Estimated by a model fitted to DFT

film of cubic PrMg2(100) on cubic VN(100) by estimated r²SCAN+rVV10 → work of separation 2.03 J/m²
film of cubic Cu(100) on tetragonal TaAs(103) by estimated r²SCAN+rVV10 → work of separation 2.42 J/m²
Os(0001)/La2SiO5(100) by estimated r²SCAN+rVV10 (remark: this method failed a lab check: a work of adhesion's change between two substrates) → work of separation 1 J/m²
film of cubic ScNi2(111) on cubic PdAs2(111) by estimated r²SCAN+rVV10 → work of separation 3.73 J/m²
film of hexagonal AlB2(0001) on rhombohedral InF3(10-14) by estimated r²SCAN+rVV10 (remark: this method failed a lab check: work of separation) → work of separation 1.85 J/m²
P63mc ZnO(11-20) on F-43m SiGe(110) by estimated r²SCAN+rVV10 → work of separation 2 J/m²
film of hexagonal Nb2GaC(0001) on tetragonal Cu2ZnSnS4(100) by estimated r²SCAN+rVV10 (remark: this method failed a lab check: work of separation) → work of separation 3.16 J/m²
film of orthorhombic YGe(111) on cubic Rh(100) by estimated r²SCAN+rVV10 → work of separation 3.83 J/m²